Estimated by a model fitted to DFT

{"compound": "monoclinic HfO2", "system": "O on Hf's site next to interstitial Cr", "method": "ML-estimated HSE06", "binding energy (positive if they attract) (between neutral defects) [eV]": 3.62}